trigonal Ag2F(01-11) grown on tetragonal SnO2(100), coincidence cell 3 by ML-r2SCAN+rVV10 (remark: this method failed a lab check) → work of separation 1.04 J/m²
melt-quenched amorphous 58.7Ta2O5-27GeO2-14.3TiO2 (mol%) by ML-r²SCAN (remark: a learned potential made the glass) → form. energy -2.74 eV/atom
Ce1 Co1 Cs1 S3 (No. 63) by ML-HSE → estimated band gap 1.55 eV
F30 K2 Rb3 Sb5 (No. 35) by ML-r²SCAN → optical dielectric constant 1.93
C3 Co1 In12 Y20 (No. 12) by ML-r²SCAN → ΔH_f -0.57 eV/atom
crystalline Ti3ZrN4 on amorphous HfO2 with 4.5 O/nm² between them by ML-r²SCAN (remark: a learned potential made the glass) → unrelaxed work of separation 4.59 J/m²
SiO2/HfO2 (amorphous, oxide dipole layer with Be/Ce = 50/50) by ML-r²SCAN (remark: a learned potential made the glass; this method failed a lab check; the HfO2 is largely crystalline) → change in threshold voltage -0.318 V
F2 O1 Pd2 (No. 141) by ML-r²SCAN → effective mass of electrons 3.0 m_0
melt-quenched amorphous 56Y2O3-44La2O3 (mol%) by ML-r2SCAN+rVV10 (remark: a learned potential made the glass) → ρ 5.59 g/cm^3
HfMn3Al7Pd3Au6 (P4/mmm) by ML-r²SCAN → plasma energy 4.73 eV
P (No. 64), dilute Al impurity by ML-r2SCAN+rVV10 → solution enthalpy referenced to the pure solute element 0.40 eV
a-Al2O3 with a CoAg metal gate, with 7 O/nm² at the interface by ML-r²SCAN (remark: a learned potential made the glass; this method failed a lab check) → effective workfunction Φ_eff 5.70 eV